Machine-learning estimates, not calculations

When interstitial N diffusion in HfO2 (space group Pca21) (polar orthorhombic, charge -1) is calculated with ML-estimated HSE06, the hopping barrier for long-range diffusion is 1.01 eV. We ran ML-predicted HSE06 on the nearest-neighbour pair of Se substituting for O and a single Ca atom replacing Al in theta-Al2O3 (space group C2/m) and found that its binding energy (positive if they attract) (Ca_Al(-1) + Se_O(0) → Ca_Al–Se_O(-1)) is 0.08 eV. When Al in place of one Si atom next to substitutional N on the O sublattice in α-quartz SiO2 (space group P3221) is calculated with surrogate HSE06 (remark: shallow levels aren't counted), the -1/-2 ionization level above the VBM is 5.37 eV. When Cl on C's site next to interstitial K in 4H-SiC (space group P63mc) is calculated with ML-estimated HSE06, the binding energy (positive if they attract) (Fermi level at the conduction band's bottom) is 1.16 eV. When Br on As's site next to O on As's site in zinc-blende GaAs (space group F-43m) is calculated with surrogate HSE06, the complex binding energy for total charge +1 is 1.19 eV. We ran ML-estimated HSE06 on the La_Cd-Mo_Cd pair in zinc-blende CdTe (space group F-43m) and found that its binding energy with pair and constituents neutral is 0.14 eV. We ran estimated HSE06 on a single C atom replacing Zr and Ti on the Hf sublattice on neighbouring sites in HfZrO4 (space group Pc) (an ordered alloy) and found that its binding energy (positive if they attract) (C_Zr(0) + Ti_Hf(0) → C_Zr–Ti_Hf(0)) is 0.57 eV. We ran ML-HSE06 on Cl on O's site next to Nb on Zr's site in monoclinic ZrO2 (remark: shallow levels aren't counted) and found that its distance of the -1/-2 level below the conduction band is 0.07 eV. We ran ML-HSE06 on interstitial F next to interstitial Ni in c-Si and found that its binding energy with the Fermi level at the conduction band's bottom is 0.36 eV. When a single Ca atom replacing In in the first coordination shell of the Sr_In substitutional defect in bixbyite In2O3 is calculated with ML-estimated HSE06 (remark: shallow levels aren't counted), the energy of the +1/0 transition above the valence band top is 0.64 eV. When a single Zn atom replacing Ga and Nb substituting for Ga side by side in β-Ga2O3 is calculated with ML-HSE06, the pair binding energy for a Fermi level at the host's own trapped hole's level is -0.08 eV. When substitutional silver on the gallium sublattice paired with antimony at a gallium site in wurtzite GaN (space group P63mc) is calculated with ML-HSE06, the binding energy evaluated at the conduction band's bottom is 1.73 eV. When the Te_C-Li_i pair in C (space group Fd-3m) is calculated with ML-predicted HSE06, the binding energy for Te_C(0) + Li_i(0) → Te_C–Li_i(0) is 2.65 eV. We ran estimated r2SCAN on Zn in interstitial configuration [0] in AlAs (zinc-blende) and found that its diffusion barrier is 0.77 eV. We ran ML-predicted HSE06 on a complex of Al substituting for Si and a S atom occupying an O site in orthorhombic Si2N2O (remark: shallow levels aren't counted) and found that its energy of the 0/-1 transition above the valence band top is 2 eV. We ran estimated HSE06 on As on N's site next to Zr on Al's site in 2H-AlN and found that its binding energy (positive if they attract) (Fermi level at mid-gap) is 0.13 eV. We ran estimated HSE06 on Hf on In's site next to In on O's site in InGaZnO4 (space group P2/m) (an ordered alloy) and found that its binding energy (positive if they attract) (Fermi level at the valence band's top) is -1.1 eV. We ran estimated HSE06 on the Mn interstitial directly beside the Na_i defect in β-Si3N4 and found that its binding energy associated with Mn_i(-1) + Na_i(+1) → Mn_i–Na_i(0) is 1.33 eV. We ran ML-predicted r2SCAN on mobile interstitial N, q = -1 in wurtzite ZnO and found that its kinetic barrier to long-range diffusion is 1.35 eV. When the Ga_B substitutional defect with As on the B sublattice as its nearest neighbour in zinc-blende BAs is calculated with ML-HSE06, the binding energy associated with As_B(+1) + Ga_B(0) → As_B–Ga_B(+1) is 0 eV. We ran ML-HSE06 on the P_B-Si_N pair in cubic BN and found that its association energy for P_B(+2) + Si_N(0) → P_B–Si_N(+2) is 0.94 eV. When the P_Ge-W_Ge pair in quartz-type GeO2 is calculated with estimated HSE06 (remark: shallow levels aren't counted), the thermodynamic +2/+1 level above the valence band is 2.75 eV. We ran ML-estimated r2SCAN on O_Te with a neighbouring V_Te [-2] in ZnTe (zinc-blende) and found that its kinetic barrier to long-range diffusion is 2.15 eV. When a vacancy of Si next to interstitial Ni in zircon, ZrSiO4 is calculated with ML-predicted HSE06 (remark: shallow levels aren't counted), the transition level above valence band (-1/-2) is 2.84 eV. When Sb migration by the interstitial mechanism in YOF (space group R-3m) (rhombohedral, charge +3) is calculated with estimated HSE06, the activation energy for migration is 2.08 eV. We ran estimated HSE06 on interstitial manganese beside carbon in place of one oxygen atom in bixbyite Y2O3 and found that its binding energy (attraction positive) for C_O(+2) + Mn_i(+2) → C_O–Mn_i(+4) is 0.47 eV. When Y substituting for Ti with P on the Ti sublattice as its nearest neighbour in anatase TiO2 is calculated with surrogate HSE06, the charge-conserving binding energy for P_Ti(+1) + Y_Ti(-1) → P_Ti–Y_Ti(0) is 0.35 eV.